ML estimates for materials that may not exist (not simulated directly)

an ML model of the study of adsorption in HSE06 (starting from r2SCAN's structures) gives the (110) surface of Ta5Te4 (space group I4/m) an energy of nitrogen adsorption with the Heyd–Scuseria–Ernzerhof (HSE06) functional of -0.19 eV.
ML-r2SCAN with HSE06's shift gives glassy lead-tin-germanium-arsenic (47 at.% Pb, 11 at.% Sn, 19 at.% Ge and 23 at.% As) (remark: a learned potential made the glass; this method failed a lab check) a predicted Tauc-plot optical bandgap of 0.64 eV.
ML-r2SCAN+rVV10 with HSE06 band edges gives the Cr(110)/single-layer BiOI junction (remark: this method failed a lab check) a Schottky barrier to the conduction band of -0.63 eV.
ML-HSE06 gives FeGd2O6Sc (space group P1) a predicted electronic band gap of 3.86 eV.